Learned estimates of DFT results for real and hypothetical materials (not simulated directly).

formula	space group	functional	remark	highest zone-center phonon [cm⁻¹]
Mg2In2S5	P21	ML-r2SCANh	without LO-TO splitting	389
BeSiAsP	Cc	ML-r2SCAN	without LO-TO splitting	587
Dy$_{2}$GeO$_{5}$	No. 62	ML-r2SCAN	without LO-TO splitting	817
Ba$_{5}$O$_{4}$	No. 87	ML-r2SCAN	without LO-TO splitting	302